Machine-learning estimates, not calculations

- zincblende Si₀.₅Ge₀.₅, Ga–Be defect pair (Ga_Si–Beᵢ), compositionally ordered alloy: estimated HSE06 (remark: shallow levels aren't counted) transition level (−/+) above E_v 0.77 eV
- Si (silicon), S–Li defect pair (S_Si–Liᵢ): ML-HSE06 (remark: shallow levels aren't counted) double donor level (+/2+) above E_v 0.06 eV
- 4H-silicon carbide in P6₃mc, F–Mn defect pair (F_C–Mnᵢ): surrogate HSE06 (remark: shallow levels aren't counted) triple donor level (2+/3+) above E_v 0.31 eV
- corundum (alumina), Zn–Li defect pair (Zn_Al–Liᵢ): estimated HSE06 (remark: shallow levels aren't counted) double donor level (+/2+) above E_v 0.22 eV
- wurtzite AlN in P63mc, Fe on Al's site next to Mn on Al's site: ML-HSE06 (remark: shallow levels aren't counted) donor level (0/+) above E_v 1.31 eV
- hexagonal boron nitride, Hf–Lu defect pair (Hf_B–Lu_B): ML-HSE06 (remark: shallow levels aren't counted) donor level (0/+) above E_v 3.81 eV
- ordered Hf₀.₅Zr₀.₅O₂ in Pc, Mg–vacancy defect pair (Mg_Hf–V_Zr), compositionally ordered alloy: ML-estimated HSE06 (remark: shallow levels aren't counted) triple acceptor level (3−/2−) above E_v 2.01 eV
- CuAu-type In₀.₅Ga₀.₅As, Li–Mn defect pair (Li_Ga–Mnᵢ), compositionally ordered alloy: surrogate HSE06 (remark: shallow levels aren't counted) donor level (0/+) above E_v 0.03 eV
- bixbyite In2O3 in Ia-3, Mg on In's site next to interstitial Cl: surrogate HSE06 (remark: shallow levels aren't counted) donor level (0/+) above E_v 0.45 eV
- polar orthorhombic hafnium oxide in Pca2₁, Li–Ta defect pair (Li_Hf–Ta_Hf): ML-HSE06 (remark: shallow levels aren't counted) transition level (8−/7−) above E_v 5.91 eV
- monoclinic zirconia, F–Mn defect pair (Fᵢ–Mnᵢ): estimated HSE06 (remark: shallow levels aren't counted) double acceptor level (2−/−) above E_v 4.73 eV
- β-Ga2O3 in C2/m, Mo on Ga's site next to Na on Ga's site: ML-estimated HSE06 (remark: shallow levels aren't counted) double donor level (+/2+) above E_v 0.71 eV
- diamond (carbon), vanadium at a substitutional site paired with a Cl interstitial defect: ML-predicted HSE06 (remark: shallow levels aren't counted) double acceptor level (2−/−) above E_v 5.23 eV
- Ge (germanium), Al–In defect pair (Al_Ge–In_Ge): ML-estimated HSE06 (remark: shallow levels aren't counted) double acceptor level (2−/−) above E_v 0.37 eV
- wurtzite BeO in P63mc, interstitial Cr next to interstitial F: ML-estimated HSE06 (remark: shallow levels aren't counted) acceptor level (−/0) above E_v 6.66 eV
- hexagonal La2O3 in P-3m1, Cl on O's site next to Ta on La's site: surrogate HSE06 (remark: shallow levels aren't counted) double acceptor level (2−/−) above E_v 5.02 eV
- InGaZnO₄ (IGZO) in P2/m, Lu–Sr defect pair (Lu_Ga–Sr_Zn), compositionally ordered alloy: ML-HSE06 (remark: shallow levels aren't counted) double donor level (+/2+) above E_v 0.01 eV
- 2H-molybdenum disulfide in P6₃/mmc, F–Na defect pair (F_S–Naᵢ): ML-estimated HSE06 (remark: shallow levels aren't counted) double donor level (+/2+) above E_v 0.12 eV
- wurtzite GaN in P63mc, S on N's site next to a vacancy of Ga: estimated HSE06 (remark: shallow levels aren't counted) donor level (0/+) above E_v 1.01 eV
- hexagonal germanium dioxide, Ta–Zr defect pair (Ta_Ge–Zr_Ge): surrogate HSE06 (remark: shallow levels aren't counted) donor level (0/+) above E_v 4.97 eV
- tungstenite (tungsten disulfide) in P6₃/mmc, Re–Fe defect pair (Re_W–Feᵢ): ML-predicted HSE06 (remark: shallow levels aren't counted) double donor level (+/2+) above E_v 0.19 eV
- zircon (ZrSiO₄), As–Cu defect pair (As_Zr–Cu_Si): ML-HSE06 (remark: shallow levels aren't counted) transition level (4−/2−) above E_v 4.72 eV
- rutile titanium dioxide in P4₂/mnm, Cl–Y defect pair (Cl_O–Y_Ti): surrogate HSE06 (remark: shallow levels aren't counted) transition level (0/2+) above E_v 0.5 eV